# Surrogate-model predictions for real and hypothetical materials

[ML-r²SCAN] SrPdP2O7(001) surface in Imma, from the bulk band edges: ionization potential = 6.01 eV
[ML-r²SCAN] 3C-SiC(100)/TaIr interface: interface energy = 1.68 J/m²
[ML-r²SCAN] a-MgGaTe (atomic ratio Mg:Ga:Te = 30:26:44) (remark: a learned potential made the glass): static dielectric constant = 15.0
[ML-r²SCAN] ZrVSb in I4/mmm, (001) surface: work function = 3.16 eV
[ML-r²SCAN] a-Zn–Si–Ga–O (27.9 at.% Zn, 9.6 at.% Si, 6.1 at.% Ga and 56.3 at.% O) (remark: a learned potential made the glass): static dielectric constant = 10.1
[ML-r²SCAN] Al3Ir on amorphous SiO2 (remark: a learned potential made the glass): unrelaxed work of separation = 0.92 J/m²
[ML-r²SCAN with hybrid band edges] amorphous BaO on InGaSb2 (remark: a learned potential made the glass; this method failed a lab check): electron barrier = 1.87 eV
[ML-r²SCAN] HgPdF6 (mercury palladium fluoride) in P321, interchange of one Hg atom and one Pd atom, charge: 0: energy to exchange two nearby atoms = 2.20 eV